Surrogate-model predictions

estimated HSE06 run on tetragonal SrTiO3, 1NN complex of B on the Sr sublattice with C on the Sr sublattice finished: binding energy (Fermi level at the conduction band's bottom) = 0.71 eV
surrogate HSE06 run on diamond (C), Mg_C-Ni_i complex finished: binding energy (positive if they attract) (between neutral defects) = 4.33 eV
ML-predicted HSE06 run on hafnon (HfSiO4), Te on O's site next to interstitial N finished: binding energy for all-neutral constituents = 0.81 eV
surrogate HSE06 run on molybdenite (MoS2) (P63/mmc), niobium in place of one molybdenum atom next to an extra, interstitial potassium atom finished: binding energy (positive if they attract) (Fermi level at mid-gap) = 0.39 eV
estimated HSE06 run on rhombohedral LaAlO3 (R-3c), As on O's site next to Cu on Al's site finished: charge-neutral pair binding energy = 2.35 eV
ML-estimated HSE06 run on cuprite Cu2O, nearest-neighbour configuration of interstitial H and a single Fe interstitial finished: binding energy in the neutral charge state = 1.21 eV
estimated HSE06 run on alpha-Ge, S substituting for Ge in the first coordination shell of Te at a site normally held by Ge finished: energy released by the reaction S_Ge(0) + Te_Ge(+2) → S_Ge–Te_Ge(+2) = 1.47 eV
surrogate HSE06 run on β-Si3N4, first-neighbour pair formed by Fe occupying one Si site and the Zr_Si substitutional defect finished: neutral complex dissociation energy = 0.33 eV